These calculated values have been blurred a little, so none is exact

approximate HSE06 run on wurtzite AlN, C substituting for N next to Mg on the Al sublattice finished: transition level for -1/-2 relative to the VBM = 2.91 eV
approximate HSE06 run on wurtzite GaN, one H atom in an interstitial position and the F_N substitutional defect on neighbouring sites finished: E(+3/+1) − E_VBM = 1.38 eV
approximate HSE06 run on zinc-blende SiGe (F-43m), vacancy of Si next to interstitial O, an ordered alloy (remark: v_Si–O_i(0) can rearrange into a lower defect; v_Si–O_i(-1) can rearrange into a lower defect) finished: 0/-1 level, VBM-referenced = -0.1 eV
approximate HSE06 run on β-Si3N4, Ti substituting for Si and substitutional B on the Si site side by side finished: transition level above valence band (0/-1) = 1.28 eV